# Predictions of a model fitted to DFT for possibly hypothetical materials (not calculations)

YbAtBr (P4/nmm) / ML-r2SCAN+SOC / valence spin splitting 0.00 meV
GeCdSe2 (Cm) / ML-r2SCAN+SOC / valence spin splitting 32.38 meV
Mg2 S1 Te1 (#8) / ML-r2SCAN+SOC / valence spin splitting 0.24 meV
CaMg3Ge4O12 (C2) / ML-r2SCAN+SOC / valence spin splitting 0.13 meV
Cs2 Se2 Te1 V1 (#1) / ML-r2SCAN+SOC / valence spin splitting 1.90 meV
F8 La2 Sr1 (#12) / ML-r2SCAN+SOC / valence spin splitting 0.00 meV
Ba6Y2Al4O15 (C2) / ML-r2SCAN+SOC / valence spin splitting 0.37 meV
Ba3 Be1 Cl18 Zr6 (#167) / ML-r2SCAN+SOC / valence spin splitting 0.00 meV
magnesium silicon nitride (#14) / ML-r2SCAN+SOC / valence spin splitting 0.00 meV
K3NpAg2PdF13 (C2/m) / ML-r2SCAN+SOC / valence spin splitting 0.00 meV
selenium monosulfide (#19) / ML-r2SCAN+SOC / valence spin splitting 12.43 meV
C₁₀H₇IN₄ (#5) / ML-r2SCAN+SOC / valence spin splitting 11.31 meV
Br1 Ce4 I3 O4 (#99) / ML-r2SCAN+SOC / valence spin splitting 1.40 meV
B2 In1 K3 O6 (#14) / ML-r2SCAN+SOC / valence spin splitting 0.00 meV
KGe3TaO9 (I4/mmm) / ML-r2SCAN+SOC / valence spin splitting 0.00 meV
Bi1 O5 Rb1 Sr2 (#71) / ML-r2SCAN+SOC / valence spin splitting 0.00 meV